{"formula": "NaErS2", "sg": "R-3m", "case": "Sc on Na's site", "xc": "ML-r2SCAN with HSE06 band edges", "remark": "further charges may be stable; 4f levels left out", "transition level above valence band (+1/0) [eV]": 3.09}
{"formula": "Fe2Tm4O9", "sg": "P2_1/c, monoclinic", "case": "Tm vacancy", "xc": "ML-r2SCAN with HSE06 band edges", "remark": "further charges may be stable; 4f levels left out", "transition level above valence band (+1/0) [eV]": 1.04}
{"formula": "Zr2TeS6", "sg": "C2/m", "case": "interstitial Zr", "xc": "ML-r2SCAN+rVV10 with HSE06 band edges", "remark": "further charges may be stable", "transition level above valence band (+1/0) [eV]": 1.61}
{"formula": "Ag2InGaS4", "sg": "I-4", "case": "Al on Ga's site", "xc": "ML-HSE06", "remark": "further charges may be stable", "transition level above valence band (+1/0) [eV]": 0.01}
{"formula": "ZnMgLiPS", "sg": "P3m1, trigonal", "case": "Zn self-interstitial", "xc": "ML-r2SCAN with HSE06 band edges", "remark": "further charges may be stable", "transition level above valence band (+1/0) [eV]": 1.54}
{"formula": "RbNaSiS3", "sg": "P-1", "case": "B on Si's site", "xc": "ML-r2SCAN+rVV10 with HSE06 band edges", "remark": "further charges may be stable", "transition level above valence band (+1/0) [eV]": 0.95}
{"formula": "IrPS", "sg": "P2_13, cubic", "case": "F on the S site", "xc": "ML-r2SCAN with HSE06 band edges", "remark": "further charges may be stable", "transition level above valence band (+1/0) [eV]": 1.99}
{"formula": "BaZn3(GeO3)4", "sg": "R32", "case": "Ba on Zn's site", "xc": "ML-r2SCAN with HSE06 band edges", "remark": "further charges may be stable", "transition level above valence band (+1/0) [eV]": 1.03}